Mn₂GaCrS₄ [P3̄m1, #164]
functional: ML-r2SCAN and HSE06
ion-clamped dielectric constant: 6.9

CaLa₂CoO₆ [R3̄, #148]
functional: ML-HSE
ion-clamped dielectric constant: 5.1

YGeF₇ [Pmmn, #59]
functional: ML-HSE
ion-clamped dielectric constant: 2.1

C24H34O6 [C2]
functional: ML-HSE
ion-clamped dielectric constant: 2.5

Cs₂ReSi₂₃C₂O₅₂ [Cmc2₁, #36]
functional: ML-HSE
ion-clamped dielectric constant: 2.4

Cu₂ZnSiTe₂Se₂ [C2, #5]
functional: ML-r²SCAN
ion-clamped dielectric constant: 10

TlHf₂V₃O₁₂ [C222₁, #20]
functional: ML-HSE06, on the structure from r2SCAN
ion-clamped dielectric constant from the HSE06 hybrid functional: 3.9

Ra₂OS [Pmn2₁, #31]
functional: ML-HSE
ion-clamped dielectric constant: 4.2

Sr₃Si₂O₇ [I4/mmm, #139]
functional: ML-r²SCAN
electronic contribution to the dielectric constant from r2SCAN: 3.5

BaPt₇S₈ [R3, #146]
functional: ML-HSE06, on the structure from r2SCAN+rVV10
ion-clamped dielectric constant from the HSE06 hybrid functional: 11

Cs₄GeBr₆ [Cm, #8]
functional: ML-HSE
ion-clamped dielectric constant: 2.9

SrB4O7 [Pnma]
functional: ML-r²SCAN
electronic contribution to the dielectric constant from r2SCAN: 3.0

GaVSbO₆ [P4₂nm, #102]
functional: ML-HSE
ion-clamped dielectric constant: 4.9

TmScS₃ [R3c, #161]
functional: ML-r2SCANh
ion-clamped dielectric constant: 6.3

CuAl₂SnSiAs₅ [P1, #1]
functional: ML-r2SCANh
ion-clamped dielectric constant: 11

Be2Ge2As3P [C2]
functional: ML-HSE06, on the structure from r2SCAN+rVV10
ion-clamped dielectric constant from the HSE06 hybrid functional: 10